{"formula": "InBiBa₂Se₅", "sg": "Cmc2₁, #36", "case": "Sn incorporated on the In sublattice (Sn_In), in the growth that favours it most", "xc": "ML-r2SCAN+rVV10 with HSE06 band edges", "remark": "further charges may be stable", "defect formation energy at mid-gap [eV]": 0.09}
{"formula": "glassy (SiO₂)₀.₆₈(ZrO₂)₀.₁₉(ZnO)₀.₀₇(CaO)₀.₀₆", "xc": "ML-r²SCAN", "remark": "a learned potential made the glass", "static relative permittivity εr": 6.81}
{"formula": "NbSiTe₆", "sg": "C2/m, #12", "xc": "ML-HSE06", "predicted E_gap [eV]": 0.03}
{"formula": "glassy In₂O₃–TiO₂ (92.3 mol% In₂O₃, 7.7 mol% TiO₂)", "xc": "ML-r²SCAN", "remark": "a learned potential made the glass", "static relative permittivity εr": 16.6}
{"formula": "lead hexathiohypodiphosphate (Pb₂P₂S₆)", "sg": "P2₁/c, #14", "case": "(101) surface", "xc": "ML-r²SCAN", "surface energy [J m-2]": 0.19}
{"formula": "interface between Ca₂Sc₂O₅ and AlGaAs₂", "xc": "ML-r2SCAN with hybrid band edges", "remark": "a learned potential made the glass; this method failed a lab check", "CBO (insulator − the semiconductor) [eV]": 1.21}
{"formula": "ZrTiGa2Sb2", "sg": "Cmcm", "case": "(110) surface", "xc": "ML-LDA", "surface energy [J m-2]": 1.20}
{"formula": "Cd₃CuO₄", "sg": "Pm, #6", "xc": "ML-r2SCAN+U+rVV10", "formation energy per atom [eV per atom]": -1.09}
{"formula": "amorphous Co65B18Si17", "xc": "ML-r²SCAN", "remark": "a learned potential made the glass", "volumetric mass density [g/cm^3]": 7.57}
{"formula": "In₃LaTe₆(100) surface", "sg": "P4/ncc, #130", "xc": "ML-r2SCAN+rVV10", "ionization potential (IP) [eV]": 5.66}
{"formula": "hexagonal WC(10-11) deposited on orthorhombic BaGeO₃(001)", "xc": "ML-r2SCAN+rVV10", "remark": "this method failed a lab check", "work of separation [J m-2]": 1.48}
{"formula": "Ba2Mg3Ge5W5N20", "sg": "Pmn21", "xc": "ML-r²SCAN", "formation energy per atom [eV per atom]": -0.61}